Machine-learning estimates for real and hypothetical materials (not calculations).

With ML-DFT-r2SCAN, we obtain for As and At on each other's sites in hexagonal NaAs₄O₆At in P6/mmm (charge: 0) an antisite pair formation energy (nearby sites) of 4.91 eV.
Calculations on Cr and Hf on each other's sites in orthorhombic copper chromium hafnium sulfide Cu₂Cr₃HfS₈ in Pmna (charge: 0) with ML-DFT-r2SCAN yield an antisite pair formation energy (nearby sites) of -0.05 eV.
With ML-DFT-r2SCAN, we obtain for Sn and Co on each other's sites in hexagonal Zr-Co-Sn compound Zr₅CoSn₃ in P6₃/mcm (charge: 0) an antisite pair formation energy (nearby sites) of 1.35 eV.
With ML-DFT-r2SCAN, we obtain for Al and Sn on each other's sites in Sn3Cr2Al18 in Fd-3m (charge: 0) an antisite pair formation energy (nearby sites) of 0.44 eV.